# ML estimates for materials that may not exist (not first-principles results)

| crystal | space group | system | functional | remark | result |
|---|---|---|---|---|---|
| ScIr₂/ZnSe(001) | - | - | ML-r²SCAN | - | interfacial energy σ 0.2 J m⁻² |
| Nd₄Al₆Cd₂Ni₃Ge₇ | P4/mmm | - | ML-r²SCAN | - | formation energy per atom -0.6 eV/atom |
| BaYGe2 | C2/m | neutral Ge vacancy, Ge-rich | ML-r²SCAN | - | E_f 1.9 eV |
| Pr₂(HPO₃)₃·H₂O | P2₁/c | vanadium-on-Pr substitution | ML-HSE | further charges may be stable; 4f levels left out | acceptor level (0/−1) above Ev 4.0 eV |
| KCoPt₂O₆ | P3̄1m | - | ML-r2SCAN+U and HSE06 | - | high-frequency dielectric constant 4.6 |
| Ba₆Mg₁₉Cd₄NiAu₃ | R3̄m | - | ML-r²SCAN | - | shear modulus μ 17 GPa |
| Ta₂Fe₃GaAs | R3m | (112̄0) surface plane | ML-r²SCAN | - | ionization energy 4.4 eV |
| Ti₅AlSb₃ | P6₃/mcm | - | ML-r²SCAN | - | incompressibility 121 GPa |
| Pt₃Sn(111)/MoTe₂ monolayer junction | - | - | ML-r2SCAN+rVV10 | - | unrelaxed W_sep 1.1 J m⁻² |
| Pt5Ga3 on InAlAs2(110) | - | - | ML-r²SCAN | - | interfacial energy σ 0.4 J m⁻² |
| C2H8N4O6Zn | P21 | (001) surface, from the bulk band edges | ML-HSE | - | ionization energy 7.9 eV |
| amorphous As30Ge13Sb9S39Se9 | - | - | an ML model of a learned potential | - | mass density 3.7 g/cc |
| CdMg5Sb4 | C2/m | - | ML-r2SCAN+rVV10 | - | estimated E_gap 0.2 eV |
| crystalline Mo₃AlC₄ deposited on a-ZrO₂ | - | - | ML-r²SCAN | a learned potential made the glass | rigid work of separation 2.3 J m⁻² |
| InN–In₀.₁₈₇₅Al₀.₈₁₂₅N heterointerface on GaN(0001) | - | - | ML-HSE06+SOC | this method failed a lab check | VBM of InN relative to In₀.₁₈₇₅Al₀.₈₁₂₅N 1.1 eV |
| PbMgCaO₃ | Pnma | (001) surface plane | ML-r²SCAN | - | ionization energy 4.6 eV |